Estimates for ideal, clean interfaces

BaPd(010)/Cu<sub>2</sub>HgGeS<sub>4</sub>(110) stack | ML-estimated r2SCAN+rVV10 (remark: this method failed a lab check: work of separation) | separation work 1.65 J m⁻²
Re(0001) on Ti-ended Ti2SnC(0001) (211 MAX structure) | ML-estimated r2SCAN+rVV10 (remark: this method has passed no lab check, and failed one on pairs that react) | ideal work of separation (W<sub>sep</sub>) 5.24 J m⁻²
HfW<sub>2</sub>(110)/GaSb(110) stack | ML-estimated r2SCAN+rVV10 (remark: this method failed a lab check: work of separation) | separation work 3.01 J m⁻²
R-3 BaSnF6(01-12) on R-3c Ga2O3(10-11) | ML-estimated r2SCAN+rVV10 | separation work 1.08 J m⁻²
Pt<sub>5</sub>Se<sub>4</sub>(001)/PdS(101) stack | ML-estimated r2SCAN+rVV10 (remark: this method failed a lab check: work of separation) | separation work 1.14 J m⁻²
NbGa<sub>3</sub>(001)/Ca<sub>3</sub>Ti<sub>2</sub>O<sub>7</sub>(100) stack | ML-estimated r2SCAN+rVV10 (remark: this method failed a lab check: work of separation) | separation work 1.65 J m⁻²
ZrH<sub>2</sub>(101)/Nb<sub>3</sub>Al<sub>2</sub>C(110) stack | ML-estimated r2SCAN+rVV10 | separation work 2.53 J m⁻²
hexagonal Co(0001)/Ca<sub>2</sub>Sn(100) stack | ML-estimated r2SCAN+rVV10 (remark: this method failed a lab check: work of separation) | separation work 1.57 J m⁻²
Fe<sub>3</sub>O<sub>4</sub>(100)/Be(0001) stack | ML-estimated r2SCAN+rVV10 | separation work 1.59 J m⁻²
HfGe<sub>2</sub>(010)/DyCl<sub>3</sub>(001) stack | ML-estimated r2SCAN+rVV10 (remark: this method failed a lab check: work of separation) | separation work 0.84 J m⁻²
Cd(10-11)/NbFeSb(110) stack | ML-estimated r2SCAN+rVV10 (remark: this method failed a lab check: work of separation) | separation work 1.92 J m⁻²
Pm-3m ScAl3(111) on P63/mmc Co(0001) | ML-estimated r2SCAN+rVV10 | separation work 3.57 J m⁻²